Formula & Theory & Remark & Static dielectric constant \\
\hline
amorphous Ge62Ga24Hf14 oxide & ML-r²SCAN & a learned potential made the glass & 9.0 \\
amorphous SnO$_{2}$-In$_{2}$O$_{3}$ (molar ratio 79.5:20.5) & ML-r²SCAN & a learned potential made the glass & 15.2 \\
amorphous Zr$_{59}$In$_{30}$Sr$_{11}$ (at.%) & ML-r²SCAN & a learned potential made the glass & 17.5 \\
amorphous In$_{2}$O$_{3}$–GeO$_{2}$–B$_{2}$O$_{3}$ (63.5 mol% In$_{2}$O$_{3}$, 26.1 mol% GeO$_{2}$, 10.4 mol% B$_{2}$O$_{3}$) & ML-r²SCAN & a learned potential made the glass & 13.9 \\
amorphous In71Ge23Zr6 oxide & ML-r²SCAN & a learned potential made the glass & 14.9 \\
amorphous Ti57Nb27Ta16 oxide & ML-r²SCAN & a learned potential made the glass & 27.1 \\
amorphous SiO$_{2}$–In$_{2}$O$_{3}$–CaO (81.1 mol% SiO$_{2}$, 14.3 mol% In$_{2}$O$_{3}$, 4.6 mol% CaO) & ML-r²SCAN & a learned potential made the glass & 6.43 \\
amorphous Si63Sc37 oxynitride with 27% N & ML-r²SCAN & a learned potential made the glass & 10.1 \\
amorphous Fe72P23Sr5 oxide & ML-r²SCAN & a learned potential made the glass & 11.1 \\
amorphous Hf87Al7La6 oxynitride with 34% N & ML-r²SCAN & a learned potential made the glass & 22.6 \\
amorphous Bi$_{2}$O$_{3}$–ZrO$_{2}$–TeO$_{2}$ (37.9 mol% Bi$_{2}$O$_{3}$, 56.6 mol% ZrO$_{2}$, 5.5 mol% TeO$_{2}$) & ML-r²SCAN & a learned potential made the glass & 24.7 \\
amorphous Si73Y21B6 oxynitride with 43% N & ML-r²SCAN & a learned potential made the glass & 8.9 \\
amorphous Si78La22 oxynitride with 67% N & ML-r²SCAN & a learned potential made the glass & 12.2 \\
amorphous Si$_{0.69}$Zr$_{0.31}$O$_{0.08}$N$_{1.28}$ & ML-r²SCAN & a learned potential made the glass & 14.3 \\
amorphous CaO–Bi$_{2}$O$_{3}$ (83.7 mol% CaO, 16.3 mol% Bi$_{2}$O$_{3}$) & ML-r²SCAN & a learned potential made the glass & 16.2 \\
amorphous Al$_{0.71}$Si$_{0.25}$B$_{0.04}$O$_{0.78}$N$_{0.56}$ & ML-r²SCAN & a learned potential made the glass & 8.6 \\
amorphous Ti47Zr30Sr18Si5 oxide & ML-r²SCAN & a learned potential made the glass & 20.9 \\
amorphous Zn$_{0.63}$Y$_{0.18}$Al$_{0.11}$Ba$_{0.08}$O$_{0.98}$N$_{0.11}$ & ML-r²SCAN & a learned potential made the glass & 14.0 \\
amorphous Si$_{64}$N$_{36}$ (mass density 2.539 g cm⁻³) & ML-r²SCAN & a learned potential made the glass & 12.7 \\
amorphous Hf$_{73}$N$_{27}$ (at.%, mass density 2.558 g cm⁻³) & ML-r²SCAN & a learned potential made the glass & 17.2 \\
amorphous Hf53C24Mg23 oxide & ML-r²SCAN & a learned potential made the glass & 14.1 \\
amorphous Ge$_{0.64}$Y$_{0.22}$Si$_{0.14}$O$_{1.37}$N$_{0.34}$ & ML-r²SCAN & a learned potential made the glass & 10.7 \\
amorphous Bi61Sc39 oxide & ML-r²SCAN & a learned potential made the glass & 23.8 \\
amorphous Fe55Ta36Ni9 oxide & ML-r²SCAN & a learned potential made the glass & 16.8 \\
amorphous Si52Zn23W14In11 oxide & ML-r²SCAN & a learned potential made the glass & 7.06 \\
amorphous Ge47Se32S21 & ML-r²SCAN & a learned potential made the glass & 17.7 \\
amorphous Hf71Si22Al7 oxynitride with 18% N & ML-r²SCAN & a learned potential made the glass & 16.0 \\
amorphous Si$_{0.73}$Al$_{0.17}$Ba$_{0.1}$O$_{1.02}$N$_{0.53}$ & ML-r²SCAN & a learned potential made the glass & 7.40 \\
amorphous GeO$_{2}$–SiO$_{2}$–ZnO–In$_{2}$O$_{3}$ (57.6 mol% GeO$_{2}$, 22 mol% SiO$_{2}$, 15.7 mol% ZnO, 4.7 mol% In$_{2}$O$_{3}$) & ML-r²SCAN & a learned potential made the glass & 7.30 \\
amorphous Sc71Li29 oxide & ML-r²SCAN & a learned potential made the glass & 17.2 \\
amorphous Si88Ti12 oxynitride with 34% N & ML-r²SCAN & a learned potential made the glass & 6.66 \\
amorphous Ga$_{13}$Sb$_{16}$S$_{71}$ (at.%) & ML-r²SCAN & a learned potential made the glass & 13.0 \\